Machine-learning estimates, not calculations

Q: What does ML-predicted r2SCAN+rVV10 give for Au(001) in contact with MnP-type PdSi(111) (remark: this method has passed no lab check, and failed one on pairs that react)?
A: The reversible work per unit area to separate the interface into two free surfaces is 2.4 J m-2.

Task: estimate the ML-predicted r2SCAN+rVV10 result for ZrNi<sub>3</sub>(10-10) on top of MgPd(111).
Answer: work per unit area to separate the interface into two free surfaces 3.2 J m-2

Task: estimate the ML-predicted r2SCAN+rVV10 result for AgMg(110) in contact with ζ-Fe2N-type Mo<sub>2</sub>C(111) (remark: this method has passed no lab check, and failed one on pairs that react).
Answer: reversible work per unit area to separate the interface into two free surfaces 2.4 J m-2

Task: estimate the ML-predicted r2SCAN+rVV10 result for ErSb(100) on top of MgF<sub>2</sub>(100) (remark: this method failed a lab check: work of separation).
Answer: work per unit area to separate the interface into two free surfaces 0.5 J m-2

Task: estimate the ML-predicted r2SCAN+rVV10 result for Pd(111) in contact with Si-terminated A15-type Mo<sub>3</sub>Si(110) (remark: this method has passed no lab check, and failed one on pairs that react).
Answer: reversible work per unit area to separate the interface into two free surfaces 4.5 J m-2

Task: estimate the ML-predicted r2SCAN+rVV10 result for GaAs(110) on top of Ca<sub>2</sub>SnO<sub>4</sub>(010).
Answer: work per unit area to separate the interface into two free surfaces 1.6 J m-2

Task: estimate the ML-predicted r2SCAN+rVV10 result for MgSiN<sub>2</sub>(100) on top of SiO<sub>2</sub>(001) [I-42d].
Answer: work per unit area to separate the interface into two free surfaces 2.5 J m-2

Task: estimate the ML-predicted r2SCAN+rVV10 result for NaF(100) on top of Ga<sub>3</sub>PO<sub>7</sub>(11-20).
Answer: work per unit area to separate the interface into two free surfaces 1 J m-2